These calculated values have been blurred a little, so none is exact.

Turning to Sn_Ga–Hᵢ in cubic gallium monoarsenide, the approximate HSE06 hybrid DFT ε(+2/0) − E_v amounts to 0.69 eV.
The approximate r2SCAN meta-GGA value of the migration barrier for 3D diffusion for vacancy-assisted diffusion of substitutional ruthenium on nickel sites in Ni (nickel) (Fm3̄m, fcc) is about 1.55 eV.
As for Ima2 Sr2In2O5(100) on Pnma SrZrO3(010), the work of interfacial separation with approximate r2SCAN+rVV10 comes out at 2.15 J m-2.
Applied to Te substituting for Ge or Si at the interface of Ge grown on Si₀.₂₅Ge₀.₇₅(001) (1.59 x 10^14 cm^-2) (remark: the alloy is an ordered stand-in), approximate r2SCAN meta-GGA gives the interfacial segregation energy (Ge bulk reference) as about -0.1 eV.
For the junction between Si₀.₃₇₅Ge₀.₅₃₁₂₅Sn₀.₀₉₃₇₅ and Ge on Ge(110), the approximate HSE06+SOC conduction band offset ΔE_c (positive if lower in Si₀.₃₇₅Ge₀.₅₃₁₂₅Sn₀.₀₉₃₇₅) is about 0.18 eV.
Applied to the junction between In₀.₃₇₅Ga₀.₆₂₅As₀.₈₁₂₅Sb₀.₁₈₇₅ and AlAs₀.₀₆₂₅Sb₀.₉₃₇₅ on GaSb(001), approximate HSE06+SOC gives the valence band offset ΔE_v (positive if lower in AlAs₀.₀₆₂₅Sb₀.₉₃₇₅) as 0.24 eV.
Our approximate HSE06 hybrid DFT estimate of the energy with respect to the main interfacial site when replacing Ge in the first atomic layer of germanium for substitutional Pb on the Ge site at the GaAs/Ge(110) interface (1.46 x 10^14 cm^-2) is -0.04 eV.
The approximate HSE06 hybrid DFT number for the migration barrier for 3D diffusion of interstitial gold diffusion in GaAs (gallium monoarsenide) (F4̄3m, zinc-blende, charge state +1) is about 0.0 eV.
Turning to MoSSe on WTe2, the approximate r2SCAN+rVV10 with HSE06 band edges conduction band offset ΔE_c (positive if lower in WTe₂) amounts to -0.40 eV.
Next is As_Ge–As_Ge in argutite (germanium(IV) oxide), where approximate HSE06 hybrid DFT puts the binding energy of the complex (E_F at the CBM, positive = bound) at 0.47 eV.
Density functional theory with approximate r2SCAN with HSE06 band edges puts the p-type Schottky barrier height for TiZn3 on Ga2AsSb(001) (remark: this method failed its lab check) at about 0.00 eV.
For reference, the approximate HSE06 hybrid DFT metastable E_c − ε(-1/-2) for F_O–V_Ge in α-quartz germanium(IV) oxide (remark: F_O–v_Ge can rearrange into a lower defect) is about 0.72 eV.
The approximate r2SCAN meta-GGA result for the (0 0 1) in-plane migration barrier of interstitial gallium diffusion in WSe₂ (tungsten(IV) selenide) (P6₃/mmc, bulk 2H, charge state +1) (remark: r2SCAN's barrier changed by -0.13 eV from the smaller supercell to the larger, so it may not be converged in the cell's size) is about 1.7 eV.
The approximate HSE06 hybrid DFT prediction for the binding energy of the complex (C_N⁺³ + Hᵢ⁺¹ → (C_N-Hᵢ)⁺⁴, positive = bound) of C on N's site next to interstitial H in wurtzite AlN (P63mc) (remark: C_N–H_i(+4) may not be converged) is about 0.44 eV.
